Q: What does ML-r²SCAN give for Hf2Nb3Fe30Pt2Rh3 in #162?
A: The permittivity at 633 nm (ε2) is 25.4.

Q: What does ML-r²SCAN give for a neutral Al vacancy in SrAlIn in P-62m (Al-rich)?
A: The unrelaxed formation energy is 1.14 eV.

Task: estimate the ML-r²SCAN result for Mg4Ag2In in R-3m.
Answer: universal anisotropy index 2.43

Task: estimate the ML-r²SCAN result for YAs4 in #127.
Answer: vibrational free energy (200 K) -1.5 meV/atom

Q: What does ML-r²SCAN give for Dy18Mg12As25 in #167?
A: The density is 6.65 g/cm³.

Task: estimate the ML-r²SCAN result for Zr2RhN in Cmcm.
Answer: interband ε2 (0.75 eV) 39.3

Q: What does ML-r²SCAN give for Sc3Cu2AgIn3 in #189?
A: The mean interband ε2 from 800 to 2500 nm is 32.2.

Task: estimate the ML-r²SCAN result for TiRu2(P2O7)3 in #14.
Answer: predicted least direct gap 0.57 eV

Q: What does ML-r²SCAN+rVV10 give for Cu2HgGeTe4 in I-4 (at 300 K)?
A: The lattice thermal conductivity is 2.31 W/(m K).

Task: estimate the ML-r²SCAN+rVV10 with HSE06 band edges result for P21/m ZrSe3(001) grown on 6H SiC(0001)A, lattice match 2.
Answer: conduction offset (film less substrate) -1.18 eV

Task: estimate the ML-HSE06 result for TlLaI4 in P21/c.
Answer: predicted least direct gap 3.44 eV

Q: What does ML-r²SCAN give for Zr8Zn8Cr7Cu4 in #44?
A: The sunlight absorbed by an opaque piece is 41.5 %.

Task: estimate the ML-r²SCAN result for Mg4IrAu in #140.
Answer: cohesive energy 3.28 eV/atom

Task: estimate the ML-r²SCAN+rVV10 result for Zr3Ir2Br2Cl10 in #1 (temperature: 300 K).
Answer: lattice thermal conductivity (c) 1.04 W/(m K)

Q: What does ML-r²SCAN give for GeNbPd6 in #123?
A: The transverse sound speed is 2.47 km/s.

Task: estimate the ML-r²SCAN+rVV10 result for Ag2ZnP2Te6 in #15.
Answer: zero point energy 24.2 meV/atom

Task: estimate the ML-r²SCAN shifted to the HSE06 gap result for Sr3Zn2In3Sn3H7 in #1.
Answer: onset of direct absorption at 1 per μm 1.29 eV

Task: estimate the ML-r²SCAN+U and HSE06 result for GaWNpO6 in Pc.
Answer: largest longitudinal g 16 mV m/N

Q: What does ML-r²SCAN+rVV10 give for C15H17FP2O2 in #2?
A: The predicted least direct gap is 4.04 eV.

Q: What does ML-r²SCAN give for LaCo4Si6 in #121?
A: The Poisson ratio is 0.280.

Q: What does ML-r²SCAN give for Pd2HgSiTe2Se2 in #5?
A: The vibrational free energy (298 K) is -46 meV/atom.

Task: estimate the ML-r²SCANh result for Hf7Zr(CN2)16 in #5.
Answer: predicted band gap with spin-orbit coupling 3.62 eV

Q: What does ML-r²SCAN give for Ba2Ga7Ni in #115?
A: The reflectance (450 nm) is 56.4 %.

Task: estimate the ML-r²SCAN+rVV10 result for Eu6Sn2O in #14.
Answer: volume 30.3 Å³/atom